* Ta(110)/CrSi₂(10-10) interface: ML-r2SCAN+rVV10 (remark: this method failed a lab check) ideal work of separation (W_sep) 4.71 J/m²
* Cmcm ScGe2(021) on Cm ScAl3N4(010) [wurtzite (11-20)]: ML-r2SCAN+rVV10 (remark: this method failed a lab check) ideal work of separation (W_sep) 1.42 J/m²
* cubic ZnS(110)/MgMoN₂(0001) interface: ML-r2SCAN+rVV10 (remark: this method failed a lab check) ideal work of separation (W_sep) 1.10 J/m²
* ScSi(001)/As₂Se₃(010) interface: ML-r2SCAN+rVV10 (remark: this method failed a lab check) ideal work of separation (W_sep) 1.21 J/m²
* Cmcm YGe(010) on F-43m AlSb(110): ML-r2SCAN+rVV10 (remark: this method failed a lab check) ideal work of separation (W_sep) 1.25 J/m²
* Fm-3m Cu(111) on P4/nmm BiOF(001): ML-r2SCAN+rVV10 (remark: this method failed a lab check) ideal work of separation (W_sep) 0.60 J/m²
* tetragonal ZrO₂(100)/RuSe₂(100) interface: ML-r2SCAN+rVV10 (remark: this method failed a lab check) ideal work of separation (W_sep) 0.82 J/m²
* CrO₂(110)/Sb(0001) interface: ML-r2SCAN+rVV10 (remark: this method failed a lab check) ideal work of separation (W_sep) 0.98 J/m²
* FeNi₃(111)/Si(110) interface: ML-r2SCAN+rVV10 (remark: this method failed a lab check) ideal work of separation (W_sep) 3.68 J/m²
* TaNi₂(110)/ScGe(001) interface, fit 3: ML-r2SCAN+rVV10 (remark: this method failed a lab check) ideal work of separation (W_sep) 3.17 J/m²
* Ba₂ZrO₄(001)/ZnFe₂O₄(100) interface: ML-r2SCAN+rVV10 (remark: this method failed a lab check) ideal work of separation (W_sep) 1.48 J/m²
* ZrN(100)/CaMg₂Bi₂(0001) interface: ML-r2SCAN+rVV10 (remark: this method failed a lab check) ideal work of separation (W_sep) 1.04 J/m²
* Al(100)/Zr₃GeO₈(001) interface: ML-r2SCAN+rVV10 (remark: this method failed a lab check) ideal work of separation (W_sep) 1.61 J/m²
* LiOH(001)/Sc₂Si₂O₇(110) interface: ML-r2SCAN+rVV10 (remark: this method failed a lab check) ideal work of separation (W_sep) 0.58 J/m²
* cubic C(100)/ScGe(111) interface: ML-r2SCAN+rVV10 (remark: this method failed a lab check) ideal work of separation (W_sep) 3.66 J/m²
* P-3m1 ZrTe2(0001) on I-42d CuPN2(101): ML-r2SCAN+rVV10 (remark: this method failed a lab check) ideal work of separation (W_sep) 0.65 J/m²